β-Al₁.₅In₀.₂₅Ga₀.₂₅O₃/β-(Al₀.₆₂₅Ga₀.₃₇₅)₂O₃ on a (010) β-Al₀.₅In₀.₂₅Ga₁.₂₅O₃ substrate by an ML model of a dielectric-dependent hybrid + SOC (remark: this method failed a lab check) -> conduction band discontinuity ΔEc (positive if higher in β-Al₁.₂₅Ga₀.₇₅O₃) 0.31 eV
AlGaAs₂(001) [zincblende (100)] with a ScPt₃(100) overlayer by ML-r2SCAN+rVV10 with HSE06 band edges (remark: this method failed a lab check) -> Schottky barrier Φn 1.03 eV
rhombohedral KBe₂(AlO₃)F₂ (space group #155) by ML-r2SCAN+rVV10 -> estimated band gap 6.44 eV
MgGeAs₂(001)/CaHI(001) heterointerface by ML-r2SCAN+rVV10 with HSE06 band edges -> valence band discontinuity ΔEv (positive if higher in MgGeAs₂) 1.63 eV